Machine-learning estimates, not calculations

Calculations on tetragonal Zr5Te4(110) on top of orthorhombic Ca2Si(001) with ML-predicted r²SCAN+rVV10 (remark: this method failed a lab check: work of separation) yield a work of separation of 1.33 J m-2.
With ML-predicted r²SCAN+rVV10, we obtain for rhombohedral BaGeF6(01-12) on top of rhombohedral ZnCO3(10-14) a work of separation of 0.67 J m-2.
Calculations on cubic LaTe(100) on top of B1 MgO(100) with ML-predicted r²SCAN+rVV10 (remark: this method failed a lab check: work of separation) yield a work of separation of 0.42 J m-2.
Calculations on Fm-3m La(110) on Pm-3n W(100) with ML-predicted r²SCAN+rVV10 yield a work of separation of 3.69 J m-2.
With ML-predicted r²SCAN+rVV10, we obtain for P-43m Cu3TaTe4(110) on P4mm BaTiO3(100) a work of separation of 0.49 J m-2.
Calculations on cubic Fe(100) on top of tetragonal KInTe2(100) with ML-predicted r²SCAN+rVV10 (remark: this method failed a lab check: work of separation) yield a work of separation of 1.51 J m-2.
With ML-predicted r²SCAN+rVV10, we obtain for Pm-3n V3Sb(110) on P4/nmm LaOF(100) (remark: this method failed a lab check: work of separation) a work of separation of 2.12 J m-2.
Calculations on rhombohedral perovskite LaCuO3(01-12) on top of B1 LiF(100) with ML-predicted r²SCAN+rVV10 (remark: this method failed a lab check: work of separation) yield a work of separation of 0.9 J m-2.
Calculations on cubic HoTe(100) on top of hexagonal Ru(0001) with ML-predicted r²SCAN+rVV10 yield a work of separation of 2.51 J m-2.
Calculations on Cmc21 Sr2Nb2O7(010) on I4/mmm Th2N2Te(103) with ML-predicted r²SCAN+rVV10 yield a work of separation of 0.89 J m-2.
With ML-predicted r²SCAN+rVV10, we obtain for cubic HfRu(110) on top of half-Heusler TmNiSb(110) (remark: this method failed a lab check: work of separation) a work of separation of 3.39 J m-2.
Calculations on tetragonal MoSi2(001) on top of hexagonal TiSe(10-10) with ML-predicted r²SCAN+rVV10 yield a work of separation of 1.41 J m-2.
With ML-predicted r²SCAN+rVV10, we obtain for P4/mmm FePt(001) on Pm-3m FeNi3(111) a work of separation of 4.62 J m-2.
Calculations on Cmcm AgCuS(110) on I41/a BaMoO4(001) with ML-predicted r²SCAN+rVV10 yield a work of separation of 0.49 J m-2.
With ML-predicted r²SCAN+rVV10, we obtain for hexagonal ScTe(10-10) on top of rhombohedral Bi(0001) a work of separation of 0.32 J m-2.
With ML-predicted r²SCAN+rVV10, we obtain for Au(111) on HfSi2(111) (C49 structure) (remark: this method has passed no lab check, and failed one on pairs that react) a work of separation of 2.29 J m-2.